Estimates for ideal, clean interfaces

LiTaO3(11−20)/La(111) interface; ML-r²SCAN+rVV10 (remark: this method failed a lab check: a work of adhesion's change between two substrates); work of separation: 1.8 J/m²
F-43m CdS(110) on P42/mnm ZnF2(110); ML-r²SCAN+rVV10; work of separation: 0.4 J/m²
Pm-3m BaZrO3(110) on Fm-3m RbBr(110); ML-r²SCAN+rVV10; work of separation: 0.5 J/m²
Pd(100) on a cubic GeTe(110) substrate; ML-r²SCAN+rVV10 (remark: this method failed a lab check: work of separation); work of separation: 2.72 J/m²
Pb(110) on a GaAs(110) substrate; ML-r²SCAN+rVV10 (remark: this method failed a lab check: work of separation); work of separation: 0.68 J/m²
TiTe2(0001) on a Pt2B(0001) substrate; ML-r²SCAN+rVV10; work of separation: 1.45 J/m²
ThN(100) on a Ba3TiS5(001) substrate; ML-r²SCAN+rVV10 (remark: this method failed a lab check: work of separation); work of separation: 0.92 J/m²
Ga(111) on an IrSi(101) substrate; ML-r²SCAN+rVV10; work of separation: 2.41 J/m²
Pd7Se2(10-1) on a SrMoO4(001) substrate; ML-r²SCAN+rVV10 (remark: this method failed a lab check: work of separation); work of separation: 0.76 J/m²
Ta2N(11-2-1) on a CaBr2(100) substrate; ML-r²SCAN+rVV10 (remark: this method failed a lab check: work of separation); work of separation: 0.6 J/m²
CaZrO3(001) on a HgF2(110) substrate; ML-r²SCAN+rVV10; work of separation: 2.12 J/m²
SrRuO3(010) on a Ni3Si(100) substrate; ML-r²SCAN+rVV10; work of separation: 3.52 J/m²
TiSi2(010) (Fddd) on an ilmenite-type CaSnO3(01-12) substrate; ML-r²SCAN+rVV10 (remark: this method failed a lab check: work of separation); work of separation: 1.81 J/m²
HfN(001)/Pt3Sn(111) interface; ML-r²SCAN+rVV10 (remark: this method has passed no lab check, and failed one on pairs that react); work of separation: 3.41 J/m²
ZrNi3(10-10) on a Ti2O(0001) substrate; ML-r²SCAN+rVV10; work of separation: 5.24 J/m²
HfTe5(010) on a Fe3Si(111) substrate; ML-r²SCAN+rVV10; work of separation: 1.86 J/m²
Li2O(111)/Ca(111) interface; ML-r²SCAN+rVV10 (remark: this method failed a lab check: a work of adhesion's change between two substrates); work of separation: 0.36 J/m²
P63/mmc Sr(10-10) on Fm-3m Ir(110); ML-r²SCAN+rVV10; work of separation: 3.5 J/m²
NdMg2(100) on a GaSb(100) substrate; ML-r²SCAN+rVV10 (remark: this method failed a lab check: work of separation); work of separation: 2.33 J/m²
Pt(100) on a CuSe2(010) substrate; ML-r²SCAN+rVV10; work of separation: 2.18 J/m²
WSi2(101)/Y(0001) interface; ML-r²SCAN+rVV10 (remark: this method has passed no lab check, and failed one on pairs that react); work of separation: 3.42 J/m²
PrH2(110) on a TiAl(110) substrate; ML-r²SCAN+rVV10; work of separation: 1.61 J/m²
WC(10-10) on a cubic HfO2(110) substrate; ML-r²SCAN+rVV10 (remark: this method failed a lab check: work of separation); work of separation: 1.55 J/m²
In(101) on a CuCrO2(01-12) substrate; ML-r²SCAN+rVV10 (remark: this method failed a lab check: work of separation); work of separation: 0.77 J/m²
YSi(010) on a NiTe2(0001) substrate; ML-r²SCAN+rVV10; work of separation: 1.63 J/m²
Pt(110) on a TaAs(103) substrate; ML-r²SCAN+rVV10; work of separation: 3.5 J/m²
LaBi(100) on a NiSi(001) substrate; ML-r²SCAN+rVV10; work of separation: 1.6 J/m²
Pm-3m NbRh3(110) on P63/mmc Cd(0001); ML-r²SCAN+rVV10; work of separation: 2.93 J/m²
Fm-3m Ar(110) on F-43m LiAlGe(110); ML-r²SCAN+rVV10; work of separation: 0.13 J/m²
Ti2GaN(0001) on an YIr2(111) substrate; ML-r²SCAN+rVV10; work of separation: 4.23 J/m²
F-43m InAs(100) on Pnma BiCuS2(001); ML-r²SCAN+rVV10; work of separation: 0.51 J/m²
P-3m1 ZrTe2(0001) on R32 Ni3S2(10-11); ML-r²SCAN+rVV10; work of separation: 0.54 J/m²